Estimates, from a fitted model

For each compound: ML-estimated modulus of compression [GPa]; ML-estimated thermal conductivity λ [W/(m K)]; ML-estimated Young's modulus [GPa]
HfN₀.₁₉₃₄C₀.₇₇₃₆ is 253 39.3 468
Zr₂SnO is 136 14.8 132
MnH2TeO5 is 69 2.61 89
Mn₃Co₂Sb₅ is 65 8.9 114
GdGa₄ is 74 19.1 97
BiGaS3 is 35.9 0.99 47.2
CaZr₃CO₉ is 148 2.09 155
Tb₂EuS₄ is 74 1.46 92
Fe₃Ge₀.₃S₀.₇ is 133 3.72 136
Er2PtP2 is 124 6.7 139
Tb₀.₀₆Nd₀.₉₄ is 33.1 9.1 42.1
Ba₀.₅₃Pb₀.₄₇HfO₃ is 151 2.38 208
Ta₄GeS₈ is 82 2.83 122
Ca₂Bi₃ is 40.8 12.3 48.7
Mg4Ta2S9 is 59 1.70 79
As₄H₄NClO₆ is 25.0 1.42 35.0
Li₃Ba₂NbN₄ is 68 2.14 99
TiSiNi₂ is 181 10.9 166
Ti₂V₃Sb₂As₃ is 105 3.69 155
Mo₃Pd₂O is 283 13.5 277
Dy3B2S7 is 78 1.81 90
HoCr₀.₁V₀.₉O₄ is 140 6.4 140
C4GeIrTi6 is 195 13.3 302
Dy₂K₂Ni is 15.6 10.1 17.2
cubic Sb₂Ag (#205) is 62 17.4 59
GdAl₁₀ is 78 27.6 114
BaPb3S4 is 44.3 0.73 61
Ta₂Sn₃MgO₉ is 56 1.93 96
InO is 93 21.2 77
TaCd2Sb2 is 64 2.31 77
GaTa is 187 17.8 220
SnH4Br6 is 9.7 0.67 11.9